Estimates for ideal, clean interfaces

Hf (0001)/NbN (001) was studied in estimated r2SCAN+rVV10 (remark: this method has passed no lab check, and failed one on pairs that react), where its ideal work of separation (W_sep) equals 3.14 J/m^2.
monoclinic Ir₄Si₅ (101̄)/orthorhombic Pt₂Ge₃ (100) was studied in estimated r2SCAN+rVV10, where its separation work equals 3.01 J/m^2.
cubic TiIr₃ (100)/cubic ZrMo₂ (100) was studied in estimated r2SCAN+rVV10, where its separation work equals 6.01 J/m^2.
Within estimated r2SCAN+rVV10, P-3m1 AgScSe2(10-12) on Fm-3m MgSe(100) is found to have a separation work of 0.73 J/m^2.